A fitted model's guesses for real and hypothetical materials:

ML-r²SCAN+rVV10 gives amorphous Ti–Zr–Hf–O (18.3 at.% Ti, 9.7 at.% Zr, 5.3 at.% Hf and 66.7 at.% O) (remark: a learned potential made the glass) a mass per unit volume of 5.38 g/cc.